Surrogate-model predictions

crystal & space group & system & functional & remark & result \\
\hline
germanium & - & Zn on Ge's site next to interstitial Be & surrogate HSE06 & - & binding energy of the neutral pair 2.35 eV \\
silicon & - & S at a site normally held by Si and substitutional F on the Si site on neighbouring sites & estimated HSE06 & - & Fermi-level-dependent binding energy at mid-gap 2.78 eV \\
2H-MoS2 & - & nearest-neighbour pair of an interstitial H atom and Si at a site normally held by S & ML-predicted HSE06 & - & binding energy (positive if they attract) (Si_S(-1) + H_i(+1) → Si_S–H_i(0)) 1.5 eV \\
bixbyite In2O3 & - & C on In's site next to Sr on In's site & ML-HSE06 & shallow levels aren't counted & transition level above valence band (+1/0) 0.93 eV \\
baddeleyite (ZrO2) & - & one Ba atom in place of a host Zr atom adjacent to one P atom in place of a host O atom & ML-predicted HSE06 & - & binding energy (positive if they attract) (Ba_Zr(0) + P_O(+5) → Ba_Zr–P_O(+5)) 3.67 eV \\
beta-Ga2O3 & - & single Lu atom replacing Ga immediately neighbouring the Fe_Ga substitutional defect & ML-estimated HSE06 & shallow levels aren't counted & transition level below conduction band (0/-1) 0.45 eV \\
α-quartz SiO2 & - & F-on-O substitution next to a single Cr interstitial & estimated HSE06 & - & binding energy for E_F pinned at the valence band's top -1.79 eV \\
wurtzite BeO & - & nearest-neighbour configuration of the Sc_Be substitutional defect and an interstitial Cl atom & ML-HSE06 & - & neutral binding energy 4.2 eV \\
HfO2 & P21/c & substitutional I on the O sublattice diffusing with a O vacancy, q = +1, monoclinic & ML-estimated r2SCAN & - & migration energy 3.11 eV \\
InGaZnO4 & P2/m & Li-on-Zn substitution as a nearest neighbour of an extra Co atom between lattice sites, an ordered alloy & surrogate HSE06 & - & binding energy in the neutral charge state 3.07 eV \\
Si2N2O & Cmc21 & F-on-O substitution and a single Cl interstitial on neighbouring sites & ML-HSE06 & - & binding energy for F_O(-1) + Cl_i(-1) → F_O–Cl_i(-2) 0.45 eV \\
tetragonal GeO2 & - & Ga on Ge's site next to Y on Ge's site & ML-HSE06 & shallow levels aren't counted & transition level below conduction band (-1/-2) 2.47 eV \\